Every entry in this file is a machine-learned estimate of what the listed functional would return, not a calculated or measured result. Some random noise has been added.

Method: ML-r²SCAN; property: solute segregation energy (energy with the dopant at its preferred interface site less that with it in the semiconductor); structure: YIn3 on Si(100) with the Mo interstitial at the interface (remark: an idealized interface); value: -2.2 eV.
Evaluating the solute segregation energy (energy with the dopant at its preferred interface site less that with it in the semiconductor) for In at a site normally held by Ge at the interface that Ge(100) forms with Ru (hcp) (remark: an idealized interface) with ML-r²SCAN gives about -1.4 eV.
The short answer is that the ML-r²SCAN segregation energy (best interface site versus semiconductor bulk, negative values favour pile-up) for an interface between Mo and Ge(100) containing one Sn atom in place of a host Ge atom (remark: an idealized interface) is -0.7 eV.
When a single Sn atom replacing Si at the interface of Ca5Ge3 on Si(110) (remark: an idealized interface) is treated with ML-r²SCAN, the best-site segregation energy is about -0.78 eV.
Our ML-r²SCAN estimate of the best-site segregation energy (interface minus semiconductor interior) for substitutional P on the Ge site at the junction of La and Ge(111) (remark: an idealized interface) is about -3.0 eV.
As for substitutional Sb on the Si site at the ErBi/Si(111) interface (remark: an idealized interface), the interface segregation energy (lowest-energy interface site minus semiconductor bulk site) with ML-r²SCAN comes out at about -1.3 eV.
Next is the Sb-on-Si substitution at the Si(110) face beneath a layer of Pt7Cu (remark: an idealized interface), where ML-r²SCAN puts the segregation energy per dopant atom at -0.8 eV.
Evaluating the bulk-to-interface transfer energy (dopant energy at the best interface site minus that in the semiconductor) for Bi occupying one Si site at the interface of SiGe(100) with an overlayer of CaGe (remark: an idealized interface) with ML-r²SCAN gives -1.3 eV.
With exchange and correlation described by ML-r²SCAN, the segregation energy (energy change on moving the dopant from inside the semiconductor to its most stable interface site) for a single H interstitial at the ZrIr3/Si(111) interface (remark: an idealized interface) is -1.1 eV.
What does ML-r²SCAN give for the best-site segregation energy (interface minus semiconductor interior) of an interface between YPb2 and SiGe(110) containing Be on the Si sublattice (remark: an idealized interface)? about -1.0 eV.
[ML-r²SCAN] The interfacial dopant segregation energy for substitutional Sn on the Si site where Sb meets Si(100) (remark: an idealized interface) is -0.66 eV.
With ML-r²SCAN, the interfacial segregation energy (energy at the preferred interface site, taking the semiconductor interior as zero) for interstitial Au at the interface of Ni4B3 on Si(100) (remark: an idealized interface) is -2.69 eV.
We report the ML-r²SCAN dopant segregation energy for an interface between IrGa and Si(110) containing the Ni interstitial (remark: an idealized interface) as -1.3 eV.
The segregation energy for Al occupying one Si site at the Yb3Ge5/Si(111) interface (remark: an idealized interface), according to ML-r²SCAN, is about -1.2 eV.
For the bulk-to-interface transfer energy (dopant energy at the best interface site minus that in the semiconductor) of one C atom in an interstitial position at the buried interface of YSb (rock salt)-covered Ge(100) (remark: an idealized interface), ML-r²SCAN yields -2.14 eV.
For the Te_Si substitutional defect at an interface site in the TaRh3 (relaxed from COD 1537859)/Si(110) stack (remark: an idealized interface), we find the ML-r²SCAN interface segregation energy to be -2.2 eV.
With the ML-r²SCAN functional, the dopant segregation energy (best interface site relative to the semiconductor interior, negative if the interface is preferred) for substitutional Te at the interface between AuAl2 (fluorite type) and SiGe(100) (remark: an idealized interface) works out to -2.3 eV.
